Rough figures, taken from calculations and perturbed at random.

Next is a Σ5(310) molybdenum grain boundary with carbon segregated to interstitial site 3 in a 2-fold supercell, where approximate r²SCAN (VASP, on a learned potential's structure, coarse mesh) puts the E<sub>seg</sub> per defect at about -2.41 eV.
The approximate r2SCAN meta-GGA functional places the E<sub>seg</sub> per defect for a Σ9(114) grain boundary in Mo with O at interstitial sites 1 and 3 at -2.43 eV.
For reference, the approximate r2SCAN meta-GGA E<sub>seg</sub> per defect for the Ir Σ27(115) GB with interstitial B at site 1 and with S and Si substituting for Ir at the expanded and compressed sites respectively is -2.0 eV.
The short answer is that the approximate r2SCAN meta-GGA E<sub>seg</sub> per defect for a Σ13(134) grain boundary in Rh with Si in hole 1 is about -1.25 eV.
The short answer is that the approximate r²SCAN (VASP, on a learned potential's structure, cutoff ev: 450, mesh ang: 32) E<sub>seg</sub> per defect for a Σ5 twist (100) grain boundary in Cu with S in hole 3 and C for its roomy atom and its tight atom taken out is -0.3 eV.
With exchange and correlation described by approximate r²SCAN (Ansatz, on a learned potential's structure, mesh ang: 32), the E<sub>seg</sub> per defect for a Σ11(113) grain boundary in Cu with substitutional S at the loose site in a 2-fold supercell is about 0.24 eV.
Checked the approximate r2SCAN meta-GGA E<sub>seg</sub> per defect for a Σ11(332) copper grain boundary with oxygen occupying interstice 1 and sulfur replacing the host atom at the tight site and got -0.7 eV.
Question: For a Σ7(123) grain boundary in Mo with vacancies at both the loose and tight sites, what is the E<sub>seg</sub> per defect in approximate r²SCAN (Ansatz, relaxing)? Answer: about -3.41 eV.
In the approximate LDA (VASP, on a learned potential's structure) description of a Σ7(123) grain boundary in W with H in hole 1, the E<sub>seg</sub> per defect is -0.9 eV.
Within approximate r²SCAN (VASP, on a learned potential's structure, mesh ang: 32), the E<sub>seg</sub> per defect for a Σ11(113) GB in Ir with interstitial C at site 1 comes to about -0.47 eV.
Entry for a Σ3(111) grain boundary in Ir with N in hole 2: approximate LDA (VASP, on a learned potential's structure, mesh ang: 32) E<sub>seg</sub> per defect = about -1.38 eV.
Checked the approximate HSE06 (Ansatz, on a learned potential's structure, coarse mesh) E<sub>seg</sub> per defect for a Σ5(210) grain boundary in Cu with C in hole 1, in a 2-fold cell and got -0.51 eV.
Within the approximate r²SCAN (Ansatz, relaxing) approximation, the E<sub>seg</sub> per defect for Cu Σ27(115) with S_i at GB site 1 (3× cell) takes the value -0.66 eV.
We consider a Σ5(210) Ir GB with P_i at site 1, for which the approximate r²SCAN (VASP, on a learned potential's structure, coarse mesh) E<sub>seg</sub> per defect is about -2.46 eV.
Approximate r²SCAN (Ansatz, on a learned potential's structure, mesh ang: 32) puts the E<sub>seg</sub> per defect for the ruthenium (10-12) grain boundary co-doped with carbon (interstitial site 3) and sulfur (tight substitutional site) at about -0.86 eV.
Method: approximate LDA (Quantum ESPRESSO, on a learned potential's structure); property: E<sub>seg</sub> per defect; structure: the C-decorated (21-30) grain boundary of Ru (interstitial site no. 1); value: -1.78 eV.
